Calculated results with some random noise added

Compound	Symmetry	System	Functional	Remark	Result
α-quartz SiO2	-	C_O-Na_i pair	approximate HSE06	C_O–Na_i(+2) may not be converged	binding energy of the pair in charge state +2 -0.28 eV
Hf0.5Zr0.5O2 in hafnia's polar orthorhombic form, with Hf and Zr in alternate (001) planes	-	nearest-neighbour configuration of one Mg atom in place of a host Hf atom and a single W atom replacing Hf	approximate HSE06	-	binding energy of the 0 complex 0.84 eV
m-HfO2	-	V_O defect as a nearest neighbour of W substituting for Hf	approximate HSE06	-	pair binding energy for a Fermi level at mid-gap 0.07 eV
beta-Si3N4	P63/m	C on Si's site next to a vacancy of Si	approximate HSE06	C_Si–v_Si(+1) can rearrange into a lower defect; the host may rearrange around C_Si–v_Si(+1); C_Si–v_Si can rearrange into a lower defect; v_Si can rearrange into a lower defect	complex binding energy for total charge +1 3.04 eV
silicon	-	Pt replacing a Si atom next to Se replacing a Si atom	approximate HSE06	-	binding energy (positive if they attract) (Pt_Si(0) + Se_Si(+2) → Pt_Si–Se_Si(+2)) 1.37 eV
wurtzite AlN	-	one Ca atom in place of a host Al atom adjacent to Ga substituting for Al	approximate HSE06	-	reaction energy gain for Ca_Al(-1) + Ga_Al(0) → Ca_Al–Ga_Al(-1) -0.33 eV